Approximate values from a learned model for real and hypothetical materials.

With ML-DFT-r2SCAN, we obtain for trigonal Tl2Ga4S7 [#162] a hole eff. mass of 1.2 m₀.
With ML-r²SCAN+U, we obtain for monoclinic VSb3(PO4)4 [#6] a hole eff. mass of 2.4 m₀.